# Estimates from a network trained on simulations for real and hypothetical materials

ML-r2SCAN+rVV10 with HSE06 band edges predicts that Ga(010) on GeO2(0001) (quartz structure) has a φ<sub>Bn</sub> of 0.6 eV.